Surrogate-model predictions

The O_Si-Zn_C complex in 3C-SiC (F-43m) was studied in ML-HSE06 (remark: shallow levels aren't counted), where its transition level below conduction band (0/-1) equals 0.35 eV. Within estimated HSE06, the nearest-neighbour configuration of the Pt_Si substitutional defect and interstitial N in silicon (remark: shallow levels aren't counted) is found to have a 0/-1 thermodynamic level (from VBM) of 0.69 eV. The C_O substitutional defect directly beside one Cu atom in place of a host Si atom in α-quartz SiO2 (P3221) was studied in ML-estimated HSE06 (remark: shallow levels aren't counted), where its (+2/+1) level measured from the valence band maximum equals 2.01 eV. Within ML-estimated HSE06, a Cu_Ga substitution next to a Ga interstitial in wurtzite GaN (P63mc) (remark: shallow levels aren't counted) is found to have a +2/+1 level, VBM-referenced of 0.06 eV. Substitutional Cd on the Al site immediately neighbouring the La-on-Al substitution in θ-Al2O3 (C2/m) was studied in ML-estimated HSE06, where its binding energy of the 0 complex equals 0.43 eV. Ba on Hf's site next to interstitial H in o-HfO2 (Pca21) was studied in ML-HSE06, where its pair binding energy for a Fermi level at the conduction band's bottom equals 0.48 eV.